Learned estimates of DFT results for materials that may not exist (not simulated directly).

ML-r2SCAN+rVV10 predicts that triclinic F6MnSn [P-1, no. 2] (remark: without LO-TO splitting) has a highest zone-center phonon frequency of 597 cm⁻¹.
ML-r2SCAN+U predicts that triclinic Mn6O12Ti [P-1, no. 2] (remark: without LO-TO splitting) has a highest zone-center phonon frequency of 720 cm⁻¹.
ML-r2SCAN+U predicts that monoclinic HfO4W [P2/c, no. 13] (remark: without LO-TO splitting) has a highest zone-center phonon frequency of 786 cm⁻¹.
ML-r²SCAN gives ZnScGaO4 [Imm2] (remark: without LO-TO splitting) a highest zone-center phonon frequency of 666 cm⁻¹.
ML-r2SCAN+U predicts that tetragonal Mo5O25Ta2V2 [I-4, no. 82] (remark: without LO-TO splitting) has a highest zone-center phonon frequency of 1072 cm⁻¹.
ML-r2SCAN+U gives monoclinic Mn2O8V3 [C2/m, no. 12] (remark: without LO-TO splitting) a highest zone-center phonon frequency of 718 cm⁻¹.
ML-r2SCAN+U predicts that triclinic AsMoO6Sr [P1, no. 1] (remark: without LO-TO splitting) has a highest zone-center phonon frequency of 857 cm⁻¹.
ML-r²SCAN gives monoclinic Ba2Zr15PoH4C4O44 [C2/c, no. 15] (remark: without LO-TO splitting) a highest zone-center phonon frequency of 3098 cm⁻¹.
ML-PBEsol+U gives tetragonal CaO4V2 [I4_1/a, no. 88] (remark: without LO-TO splitting) a highest zone-center phonon frequency of 646 cm⁻¹.
ML-r²SCAN gives monoclinic HgSO4·H2O [P2_1/c, no. 14] (remark: without LO-TO splitting) a highest zone-center phonon frequency of 3169 cm⁻¹.
ML-r²SCAN predicts that orthorhombic C3S2 [Cmce, no. 64] (remark: without LO-TO splitting) has a highest zone-center phonon frequency of 1783 cm⁻¹.
ML-r²SCAN gives tetragonal Al3Ga2Sr3 [I4/mmm, no. 139] (remark: without LO-TO splitting) a highest zone-center phonon frequency of 307 cm⁻¹.
ML-r²SCAN predicts that Ba3Zn3(TeO6)(VO4)2 [P321] (remark: without LO-TO splitting) has a highest zone-center phonon frequency of 891 cm⁻¹.
ML-r2SCAN+rVV10 predicts that monoclinic Ga6In2S20Si [P2_1/c, no. 14] (remark: without LO-TO splitting) has a highest zone-center phonon frequency of 536 cm⁻¹.
ML-r²SCAN predicts that trigonal Li2SSeSn [P3m1, no. 156] (remark: without LO-TO splitting) has a highest zone-center phonon frequency of 359 cm⁻¹.
ML-r2SCAN+U predicts that tetragonal Al6Fe4O13 [I-42m, no. 121] (remark: without LO-TO splitting) has a highest zone-center phonon frequency of 788 cm⁻¹.
ML-r²SCAN predicts that rhombohedral F6MgSn [R-3, no. 148] (remark: without LO-TO splitting) has a highest zone-center phonon frequency of 615 cm⁻¹.
ML-r²SCAN predicts that MnInF3 [Pm-3m] (remark: without LO-TO splitting) has a highest zone-center phonon frequency of 372 cm⁻¹.
ML-r2SCANh gives Sr5ZrTi4O15 [Cmmm] (remark: without LO-TO splitting) a highest zone-center phonon frequency of 856 cm⁻¹.
ML-r²SCAN gives orthorhombic FGaTe [Pnnm, no. 58] (remark: without LO-TO splitting) a highest zone-center phonon frequency of 446 cm⁻¹.
ML-r2SCAN+U gives monoclinic AuCo2Li3O6 [C2/m, no. 12] (remark: without LO-TO splitting) a highest zone-center phonon frequency of 638 cm⁻¹.
ML-r2SCAN+rVV10 gives tetragonal Ag3Al4CuTe8 [P-4, no. 81] (remark: without LO-TO splitting) a highest zone-center phonon frequency of 332 cm⁻¹.
ML-r²SCAN gives monoclinic Co3O6Tl [C2/m, no. 12] (remark: without LO-TO splitting) a highest zone-center phonon frequency of 662 cm⁻¹.
ML-r²SCAN gives orthorhombic LiS2Y [Pnma, no. 62] (remark: without LO-TO splitting) a highest zone-center phonon frequency of 412 cm⁻¹.
ML-r²SCAN gives Al2Ge3BN7 [C2/m] (remark: without LO-TO splitting) a highest zone-center phonon frequency of 1116 cm⁻¹.
ML-r²SCAN gives half-Heusler AsLiMg (remark: without LO-TO splitting) a highest zone-center phonon frequency of 320 cm⁻¹.
ML-r2SCAN+rVV10 gives AgF·2H2O [P21/c] (remark: without LO-TO splitting) a highest zone-center phonon frequency of 3553 cm⁻¹.
ML-r²SCAN predicts that monoclinic Ba3MoO9Y2 [C2/c, no. 15] (remark: without LO-TO splitting) has a highest zone-center phonon frequency of 809 cm⁻¹.
ML-r2SCAN+rVV10 gives rhombohedral Al2BaS2Se2 [R-3, no. 148] (remark: without LO-TO splitting) a highest zone-center phonon frequency of 498 cm⁻¹.
ML-r²SCAN predicts that monoclinic AsCsMgO4 [P2_1/c, no. 14] (remark: without LO-TO splitting) has a highest zone-center phonon frequency of 924 cm⁻¹.
ML-r²SCAN predicts that monoclinic Hg(C5H3N6)2·2H2O [P2_1/c, no. 14] (remark: without LO-TO splitting) has a highest zone-center phonon frequency of 3399 cm⁻¹.
ML-r2SCAN+rVV10 predicts that Tl2ZrSnS4 [C2/c] (remark: without LO-TO splitting) has a highest zone-center phonon frequency of 311 cm⁻¹.